Machine-learning estimates, not calculations

tetragonal TiAl (101)/cubic ScAl3 (100) stack | ML-r²SCAN+rVV10 | W_sep 3.01 J/m²
cubic TmAu (100)/cubic Ba3SnO (100) stack | ML-r²SCAN+rVV10 | W_sep 1.73 J/m²
Au(001) on LiF(001) (rock salt structure) | ML-r²SCAN+rVV10 (remark: this method failed a lab check: a work of adhesion's change between two substrates) | W_sep 0.46 J/m²
Ibam Ba2ZnSb2(110) on Cmc21 Rb2Se3(110) | ML-r²SCAN+rVV10 | W_sep 0.55 J/m²
rhombohedral Ni3C (01-12)/hexagonal MoP (10-10) stack | ML-r²SCAN+rVV10 | W_sep 3.93 J/m²
4H-CdBr2 (0001) [4H polytype]/cubic ZnS (111)A stack | ML-r²SCAN+rVV10 | W_sep 0.23 J/m²
orthorhombic PdSi (111)/trigonal PtSe2 (0001) stack | ML-r²SCAN+rVV10 | W_sep 0.93 J/m²
R-3m MgCN2(01-12) on Pnna BiTaO4(110) | ML-r²SCAN+rVV10 | W_sep 0.96 J/m²